Estimates, from a fitted model

A: Nb1.67Co1.33 has an ML-estimated elastic constant C11 of 368 gigapascals.